| compound | space group | theory | electronic permittivity |
|---|---|---|---|
| La4Po3S3 | C2/m | ML-r2SCAN and r2SCAN+rVV10 | 7.9 |